Calculated results with some random noise added

approximate HSE06 gives a nearest-neighbor pair of an O_i interstitial and Ga substituting for Al in α-Al2O3 (remark: the host may rearrange around Ga_Al–O_i(+2)) a position of the +2/+1 level above the VBM of 0.36 eV.
approximate HSE06 gives the Be_Si-Be_Si complex in 4H-SiC (remark: Be_Si–Be_Si(-4) may not be converged; Be_Si–Be_Si can rearrange into a lower defect) an energy lowering upon pairing, Be_Si(-2) + Be_Si(-2) → Be_Si–Be_Si(-4) of -1.93 eV.
approximate HSE06 predicts that Ti on Al's site next to interstitial H in wurtzite AlN has a +2/0 level below the conduction band minimum of 3.2 eV.
approximate HSE06 predicts that interstitial lithium beside a vacancy on the silicon site in silicon (remark: the atom fills the vacancy) has an energy of the +1/0 transition above the valence band top of 0.22 eV.
approximate HSE06 predicts that the O vacancy beside substitutional Si on the In sublattice in bixbyite In2O3 has a binding energy with the Fermi level at the conduction band's bottom of 0.62 eV.
approximate HSE06 predicts that a complex of a S_Ge substitution and antimony on the germanium site in diamond-cubic Ge has a binding energy for all-neutral constituents of 1.05 eV.
approximate HSE06 gives the nearest-neighbour pair of an interstitial O atom and a single Zr atom replacing Hf in monoclinic HfO2 a charge-conserving binding energy for Zr_Hf(0) + O_i(0) → Zr_Hf–O_i(0) of 0.29 eV.
approximate HSE06 predicts that Li substituting for Ga paired with the Be-on-Ga substitution at nearest-neighbour distance in β-Ga2O3 (remark: the host may rearrange around Be_Ga–Li_Ga(+2); the host may rearrange around Be_Ga–Li_Ga(+1)) has a +2/+1 thermodynamic level (from VBM) of -0.13 eV.
approximate HSE06 predicts that the H_i defect immediately neighbouring Si at a site normally held by In in zinc-blende InP (space group F-43m) has a +2/0 charge-state transition energy above the VBM of 0.79 eV.
approximate r2SCAN gives Ge on interstitial sites [+2] in zinc-blende GaAs a migration barrier (in all three dimensions) of 1.61 eV.
approximate HSE06 predicts that the Y vacancy immediately neighbouring one Ca atom in place of a host Y atom in cubic Y2O3 (space group Ia-3) (remark: the host may rearrange around Ca_Y–v_Y(+1); the host may rearrange around Ca_Y–v_Y(0)) has a transition level above valence band (+1/0) of 0.83 eV.
approximate HSE06 gives the 1NN complex of an empty O lattice site with a single O vacancy in hafnon, HfSiO4 a transition level above valence band (+2/+1) of 3.35 eV.
approximate HSE06 predicts that a nearest-neighbor pair of arsenic substituting for nitrogen and substitutional arsenic on the nitrogen sublattice in wurtzite GaN (space group P63mc) has a binding energy associated with As_N(0) + As_N(0) → As_N–As_N(0) of -0.09 eV.
approximate HSE06 gives a complex of the S_N substitutional defect and the S-on-N substitution at nearest-neighbour separation in BN (space group F-43m) a binding energy, neutral complex from neutral partners of 0.95 eV.
approximate HSE06 gives a nearest-neighbor pair of a Ga vacancy and Al in place of one Ga atom in crystalline InGaZnO4, with Ga and Zn ordered in rows (remark: Al_Ga–v_Ga can rearrange into a lower defect) a transition level below conduction band (-2/-3) of 1.3 eV.
approximate HSE06 predicts that a complex of nitrogen in place of one oxygen atom and substitutional yttrium on the zirconium sublattice in monoclinic ZrO2 has a binding energy (attraction positive) for N_O(+4) + Y_Zr(-1) → N_O–Y_Zr(+3) of 1.02 eV.